Estimates from a network trained on simulations for known or invented materials

## FeYB glass (atomic ratio Fe:Y:B = 67:6:27)
ML-r²SCAN results
remark: a learned potential made the glass; the modulus is about 15% above a fully relaxed glass's
Young's modulus E: 164 GPa